Properties predicted by machine learning (not first-principles results).

ML-DFT-r2SCAN run on orthorhombic ScTi2Mn4N6 (Immm, #71) finished: bulk resistivity at room temperature = 72 micro-ohm cm
ML-DFT-PBEsol run on tetragonal Mg3V3Bi4O2 (P-42m, #111) finished: bulk resistivity at room temperature = 73 micro-ohm cm
ML-DFT-r2SCAN run on tetragonal TiCrCu4Al2 (I41/a, #88) finished: bulk resistivity at room temperature = 33.6 micro-ohm cm
ML-DFT-r2SCAN run on YCoP3 (I4mm) finished: bulk resistivity at room temperature = 29.2 micro-ohm cm